* AlTi4Ge2AsO16 (space group Pc), temperature: 300: ML-r²SCAN κ_L (avg., isotopically pure, 300 K, r2SCAN-BTE) 8.7 W/m-K
* InGaF6 (space group Fm-3m), Sn on In's site: ML-HSE06 (remark: further charges may be stable) (1−/0) thermodynamic transition level above the valence band edge 5.92 eV
* half-Heusler YNiSb: ML-r²SCAN effective mass of electrons 0.66 m₀
* ZnAu2SiTe4 (space group P-4), Al at an interstitial site (Al_i): an ML model of the study of a defect (r²SCAN, against HSE06's band edges) (remark: further charges may be stable) ΔE_f of the defect at midgap under optimal growth conditions for its formation 2.44 eV
* monolayer BiOBr on a Tl(10-10) electrode: ML-r²SCAN+rVV10 work per unit area to rigidly separate the interface 0.31 J/m²
* amorphous Zr64Hf16Al12Si8 oxynitride with 40% N: ML-r²SCAN (remark: a learned potential made the glass) static k value 23.8
* Bi4Ti3O12 (space group I-43d), neutral Bi vacancy, Bi-rich: ML-r²SCAN formation energy 7.16 eV
* Hg3TiO (space group Pm-3m), (110) surface: ML-r²SCAN+rVV10 work function Φ 4.23 eV
* glassy silicon boron barium niobium oxide (B/(Si+B+Ba+Nb) = 0.09, Ba/(Si+B+Ba+Nb) = 0.08, Nb/(Si+B+Ba+Nb) = 0.05): ML-r²SCAN with HSE06's shift (remark: a learned potential made the glass; this method failed a lab check) estimated Tauc-plot optical bandgap 5.13 eV
* KI(100) on top of TiO2(101) (I41/amd): ML-r²SCAN+rVV10 with HSE06 band edges VBO (film relative to the substrate) 1.97 eV
* C14H12Cl3Co5Pt (space group C2/c): ML-r²SCAN+rVV10 hole mass 10.9 m₀
* glassy SiAlSrMgOx (Si:Al:Sr:Mg = 61:16:13:10): ML-HSE06 (remark: a learned potential made the glass) estimated gap with tail states 5.55 eV
* C30H36S4 (space group P-1): ML-r²SCAN+rVV10 κ_L (avg., isotopically pure, 300 K, r2SCAN-BTE) 1.55 W/m-K
* Sb3Se4 (space group P-3m1): ML-r²SCAN+rVV10 E_f -0.20 eV/atom
* glassy La–Ge–S (30 at.% La, 18 at.% Ge and 52 at.% S): ML-r²SCAN+rVV10 (remark: a learned potential made the glass) Young modulus 48.0 GPa
* LaGe on ZnO(000-1): ML-r²SCAN with HSE06 band edges (remark: this method failed a lab check) n-type barrier height -0.03 eV